Properties predicted by machine learning for real and hypothetical materials (not first-principles results)

ML-r²SCAN gives amorphous TiO2–Nb2O5–La2O3 (89.5 mol% TiO2, 7.7 mol% Nb2O5, 2.8 mol% La2O3) (remark: a learned potential made the glass) a static k value of 31.4.
ML-r²SCAN predicts that Si0.54Mg0.34Y0.12O1.6 glass (remark: a learned potential made the glass) has a static k value of 7.6.
ML-r²SCAN gives amorphous Si55Mo32Ta13 oxynitride with 14% N (remark: a learned potential made the glass) a static k value of 8.3.
ML-r²SCAN predicts that amorphous Si48Ge28H24 at 2.322 g/cm³ (remark: a learned potential made the glass) has a static k value of 16.3.
ML-r²SCAN gives Hf0.86Y0.1Zr0.04O1.95 glass (remark: a learned potential made the glass) a static k value of 19.4.
ML-r²SCAN predicts that Al0.66B0.34O1.5 glass (remark: a learned potential made the glass) has a static k value of 6.79.
ML-r²SCAN gives Al0.66Ta0.31Te0.03O1.82 glass (remark: a learned potential made the glass) a static k value of 11.5.
ML-r²SCAN gives ZnSnInOx glass (Zn:Sn:In = 87:7:6) (remark: a learned potential made the glass) a static k value of 13.0.
ML-r²SCAN gives amorphous Ge27As22Te51 (remark: a learned potential made the glass) a static k value of 22.3.
ML-r²SCAN predicts that As0.47Se0.41Ge0.12 glass (remark: a learned potential made the glass) has a static k value of 11.5.
ML-r²SCAN predicts that Ta0.6Al0.4O2.1 glass (remark: a learned potential made the glass) has a static k value of 13.1.
ML-r²SCAN gives Lu0.58Hf0.25Pb0.17O1.54 glass (remark: a learned potential made the glass) a static k value of 18.2.
ML-r²SCAN predicts that In0.59Sn0.22Ga0.19Ox glass (remark: a learned potential made the glass) has a static k value of 15.2.
ML-r²SCAN predicts that P0.62H0.34N0.04 glass (mass density 1.746 g cm⁻³) (remark: a learned potential made the glass) has a static k value of 8.4.
ML-r²SCAN predicts that silicon boron oxynitride glass (B/(Si+B) = 0.41, N/(N+O) = 0.8) (remark: a learned potential made the glass) has a static k value of 6.81.
ML-r²SCAN predicts that P0.54Cu0.32C0.14 glass (mass density 2.251 g cm⁻³) (remark: a learned potential made the glass) has a static k value of 18.0.